A fitted model's guesses for possibly hypothetical materials.

At the ML-r²SCAN level, LaCuV2O8 in P-1 (for T = 300 K) shows an isotopically pure lattice thermal conductivity of 3 W/mK.
At the ML-r²SCAN level, Ba2NiPtO6 in P2_1/m (for T = 300 K) shows an isotopically pure lattice thermal conductivity of 5 W/mK.
At the ML-r²SCAN level, YAgW2O8 in C2/m (for T = 300 K) shows an isotopically pure lattice thermal conductivity of 1.5 W/mK.
According to ML-r²SCAN+rVV10, Ca4Si7Hg2Te4S2 in I-4 (temperature: 300) has an average lattice thermal conductivity κL at 300 K without isotope scattering (Boltzmann transport equation, r2SCAN) of 0.5 W/mK.
According to ML-r²SCAN+rVV10, Rb2SiS3 in C2/m (at 300 K) has an isotopically pure lattice thermal conductivity of 0.7 W/mK.
At the ML-r²SCAN level, CaBe2(FeO3)2 in Fddd (for T = 300 K) shows an isotopically pure lattice thermal conductivity of 7 W/mK.
According to ML-r²SCAN, CaMg2As2 in P6_3/mmc (for T = 300 K) has an isotopically pure lattice thermal conductivity of 6 W/mK.
According to ML-r²SCAN+rVV10, Cs2Th2S5 in Cmce (for T = 300 K) has an isotopically pure lattice thermal conductivity of 1.5 W/mK.
According to ML-r²SCAN+rVV10, Mn3NiH4O4 in C2/m (for T = 300 K) has an isotopically pure lattice thermal conductivity of 9 W/mK.
According to ML-r²SCAN+rVV10, Li6Mn8CuP8Pd in Cc has an average lattice thermal conductivity κL at 300 K without isotope scattering (Boltzmann transport equation, r2SCAN) of 2.6 W/mK.
According to ML-r²SCAN+rVV10, ordered GeSe0.75S0.25 in Pm (temperature: 300) has an average lattice thermal conductivity κL at 300 K without isotope scattering (Boltzmann transport equation, r2SCAN) of 4 W/mK.
At the ML-r²SCAN+U level, CuMgVO4 in Imma (for T = 300 K) shows an isotopically pure lattice thermal conductivity of 4 W/mK.
At the ML-r²SCAN level, ordered Ba0.25Sr0.75S in P4/mmm (temperature: 300) shows an average lattice thermal conductivity κL at 300 K without isotope scattering (Boltzmann transport equation, r2SCAN) of 6 W/mK.
At the ML-r²SCAN level, Sr2LaScO5 in C2/c (at 300 K) shows an isotopically pure lattice thermal conductivity of 2.2 W/mK.
According to ML-r²SCAN, platinum diphosphide in Pnnm (for T = 300 K) has an isotopically pure lattice thermal conductivity of 80 W/mK.
At the ML-r²SCAN level, CsInAs4 in C2 shows an average lattice thermal conductivity κL at 300 K without isotope scattering (Boltzmann transport equation, r2SCAN) of 1.2 W/mK.